Values estimated by a neural network for known or invented materials (not calculations)

LiLaTe2 (P21/c) was studied in ML-r2SCAN shifted to the HSE06 gap, where its onset of direct absorption at 1 per μm equals 2.12 eV.